A fitted model's guesses for possibly hypothetical materials (not first-principles results).

When LaMg2NbN4 [Pmn21] (at 300 K) is calculated with ML-DFT-r2SCAN, the cutoff frequency for 90% of the phonon heat transport is 171 cm-1.
When Pd2Pb5Te2 [R-3m] is calculated with ML-r2SCAN+rVV10, the best-axis ρλ is 22.6 ×10⁻¹⁶ Ω m².